Surrogate-model predictions

ML-r²SCAN run on Hf5Si3 on top of silicon(111), with Se segregation finished: interfacial energy σ = 0.68 J/m²
ML-r²SCAN run on P4S5 in P21/m, (10-1) surface finished: ionization energy = 6.37 eV
ML-r²SCAN run on copper in titanium at 650 K finished: grain boundary segregation free energy = -0.41 eV
ML-RPBE run on BaRh2 in Fd-3m, (111) slab finished: carbon adsorption energy calculated with the RPBE functional = 1.63 eV
ML-r2SCAN with HSE06 band edges run on Mg2SeS in P3m1, C on S's site (remark: further charges may be stable) finished: ε(0/+) − E_v = 1.25 eV
ML-BEEF-vdW, on RPBE's structures run on ZrWN in P4/nmm, (001) surface finished: adsorption energy ΔE_O calculated with the BEEF-vdW functional = 0.26 eV
ML-r²SCAN run on In6Sn5 in I4/mmm finished: estimated band gap = 0.00 eV
ML-r2SCAN with HSE06 band edges run on copper aluminum oxide in P63/mmc, magnesium at the copper position (remark: further charges may be stable) finished: ε(-/0) − E_v = 3.22 eV